We used a machine-learned model to estimate what the named method would give for every value below; these are not calculations or measurements. Some random noise has been added.

Next is F at an interstitial site and an interstitial Ag atom in adjacent positions in the silicon lattice, where ML-HSE06 puts the binding energy (neutral pair relative to its separate neutral parts, positive if bound) at 0.96 eV.
The table lists the ML-HSE06 complex binding energy (sum of the two neutral formation energies minus that of the neutral pair) for the nearest-neighbour configuration of Sr occupying one Si site and interstitial C in SiGe, ordered as zinc blende (the real alloy is random) as 1.3 eV.
If ML-r2SCAN is used for an interstitial Cr atom at the IrSn (relaxed from COD 1522618)/Si(001) interface (remark: an idealized interface), the resulting energy of segregation (dopant at the optimal interface site minus dopant in the semiconductor) is about -1.83 eV.
Note on one B atom in an interstitial position at the plane of contact between amorphous Al2Ti2O7 and Si(001) (remark: an idealized interface; a learned potential made the glass): segregation energy (negative when the best interface site is more stable than a site inside the semiconductor) with ML-r2SCAN is about -1.8 eV.
For reference, the ML-HSE06 association energy (energy released on pairing, with all species neutral) for one Mn atom in place of a host In atom next to C at a site normally held by O in In2O3 is 2.1 eV.
The entry for Mg occupying one Si site at the interface that SiGe(110) forms with NiSi2 (remark: an idealized interface) records the ML-r2SCAN interface segregation energy (referenced to the dopant inside the semiconductor, negative if the best interface site attracts it) as -2.54 eV.
The table lists the ML-r2SCAN bulk-to-interface transfer energy (dopant energy at the best interface site minus that in the semiconductor) for a substitutional Ge atom at the junction of ScAl3 (Cu3Au type) and Si(110) (remark: an idealized interface) as about 0.1 eV.
For the C_i defect added to a dopant-vacancy complex of composition As4V in silicon, the ML-HSE06 neutral-interstitial binding energy is about 0.0 eV.
The predicted defect-pair binding energy for a pair of adjacent defects in monolayer WSe2 comprising the Sn_W substitutional defect and a single Zr atom replacing W (remark: all defects neutral), using ML-HSE06, is about 0.98 eV.
